Surrogate-model predictions for possibly hypothetical materials:

Q: What does ML-r²SCAN give for GaIn₃CaBa in C2/m?
A: The interband ε2 (3 eV) is 13.8.

Task: estimate the ML-r²SCAN result for InSr₂ in P6̄2m.
Answer: interband ε2 (3 eV) 4.99

Q: What does ML-r²SCAN give for Rh₂CaTe₂ in C2/m?
A: The interband ε2 (3 eV) is 8.8.

Task: estimate the ML-r²SCAN result for Cu4Si in C2/c.
Answer: interband ε2 (3 eV) 11.3

Task: estimate the ML-r²SCAN result for Fe₁₅MnB₃₂ in Pmm2.
Answer: interband ε2 (3 eV) 15.7

Task: estimate the ML-r²SCAN result for Ir₇Y₃B₂ in P6₃/mmc.
Answer: interband ε2 (3 eV) 15.7

Task: estimate the ML-r²SCAN result for Zr₂SnHf₃ in I4/m.
Answer: interband ε2 (3 eV) 14.6

Task: estimate the ML-r²SCAN result for Y22ZnCuGe28 in R3.
Answer: interband ε2 (3 eV) 15.6

Task: estimate the ML-r²SCAN result for Ta₂ZnLa₄ in Cmcm.
Answer: interband ε2 (3 eV) 11.5

Task: estimate the ML-r²SCAN result for Ca4Zn3Al in Pmm2.
Answer: interband ε2 (3 eV) 4.24

Q: What does ML-r²SCAN give for YPt2Rh2 in I4/mmm?
A: The interband ε2 (3 eV) is 14.2.

Task: estimate the ML-r²SCAN result for ZnPtSr₂ in P4mm.
Answer: interband ε2 (3 eV) 5.30